# Estimates from a network trained on simulations

Formula; Functional; Remark; Work of separation [J m⁻²]
CeO2(111) grown on PtCoO2(01-12); ML-r2SCAN+rVV10; this method failed a lab check; 1.64
Pm-3n Nb3Te(110) on P-3m1 PtS2(0001); ML-r2SCAN+rVV10; this method failed a lab check; 3.29